Calculated results with some random noise added

| Crystal | Space group | System | Method | Complex binding energy (positive if bound) for V_O× + V_O× ⇌ (V_O-V_O)× [eV] |
|---|---|---|---|---|
| HfO2 | Pca21 | vacancy of O next to a vacancy of O | approximate HSE | 0.16 |